These calculated values have been blurred a little, so none is exact.

The metastable (2+/+) defect level below the bottom of the conduction band obtained with approximate hybrid DFT (HSE06) for N_O-B_Si in hafnium orthosilicate (No. 141) (remark: B_Si–N_O(+1) has rearranged away from the named sites) is 6.42 eV.
System: In0.25Ga0.75N on (0001) GaN with Sb substitution for N at the interface (0.71×10¹⁴ cm⁻²); functional: approximate DFT (r2SCAN); interface segregation energy with respect to a bulk-like site in GaN: about -0.83 eV.
For the Ia-3 Sc2O3 (110)/Ia-3 In2O3 (110) heterointerface, the conduction band offset Ec(Sc2O3) − Ec(In2O3) expected from approximate r2SCAN+rVV10 with HSE06 band edges is about 2.98 eV.
The entry for I4/mcm CoSn2(110) on P-4m2 InGaSb2(001) [zincblende (100)] (remark: this method failed a lab check: a barrier's change between two metals on one substrate) records the approximate r2SCAN+rVV10 with HSE06 band edges EF − Ev at the interface as -0.11 eV.
Within approximate r2SCAN+rVV10 with HSE06 band edges, the Ec − EF at the interface for Pm-3m ScAl3 (111) on P4_12_12 SiO2 (101) (remark: this method failed a lab check: a barrier's change between two metals on one substrate) comes to about 2.54 eV.
In the case of α-In2Se3 monolayer (tetrahedral In down) on a Ru (0001) electrode (remark: the sheet didn't stay whole), the rigid work of separation from approximate r2SCAN+rVV10 is about 2.7 J m⁻².
In this work, the conduction band offset Ec(Ge) − Ec(Cd0.125Mg0.875S) for the junction between CdMgS (12.5% Cd) and Ge (substrate: Ge(110)) (remark: this method failed a lab check: barrier for electrons) at the approximate HSE06 with spin–orbit coupling level is -0.25 eV.
Entry for migration of the Pt_Ni–Vac_Ni pair in nickel disilicide (No. 225, fluorite-type) (remark: In r2SCAN the search met a form with two or more host atoms on other elements' sites, 3.0 eV under the path's top; The r2SCAN search in 96 sites also met a path whose top is at only about 2.9 eV): approximate DFT (r2SCAN) energy of the highest saddle point for an impurity jump = about 4.10 eV.
